Formula; Method; Remark; Formation energy [eV atom⁻¹]
amorphous Mg45.1Bi3.9O51; ML-r2SCAN+rVV10; a learned potential made the glass; -2.7
amorphous AlH (atomic ratio Al:H = 58:42, mass density 2.464 g cm⁻³); ML-r2SCAN+rVV10; a learned potential made the glass; 0.1
amorphous ZrC (atomic ratio Zr:C = 43:57, mass density 2.836 g cm⁻³); ML-r2SCAN+rVV10; a learned potential made the glass; -0.2
amorphous Si–B–O–N (34 at.% Si, 1.4 at.% B, 53.6 at.% O and 11 at.% N); ML-r2SCAN+rVV10; a learned potential made the glass; -2.6
amorphous CuSiH (atomic ratio Cu:Si:H = 21:71:8, mass density 2.474 g cm⁻³); ML-r2SCAN+rVV10; a learned potential made the glass; 0.2
amorphous CoNbB (atomic ratio Co:Nb:B = 74:13:13); ML-r2SCAN meta-GGA; a learned potential made the glass; 0.0
amorphous In20.2Sn16.5O63.3; ML-r2SCAN+rVV10; a learned potential made the glass; -1.8
amorphous La12.4Zr12Ti11O64.6; ML-r2SCAN+rVV10; a learned potential made the glass; -3.6
amorphous Ge–Si–O–N (24.2 at.% Ge, 18.3 at.% Si, 2.9 at.% O and 54.7 at.% N); ML-r2SCAN+rVV10; a learned potential made the glass; -0.7
amorphous Si18.9K14.7B8.4O57.9; ML-r2SCAN+rVV10; a learned potential made the glass; -2.7
amorphous Y18Bi11.9Ti8.4O61.7; ML-r2SCAN+rVV10; a learned potential made the glass; -3.0
amorphous Sn24.7Ti8.7O66.7; ML-r2SCAN+rVV10; a learned potential made the glass; -2.1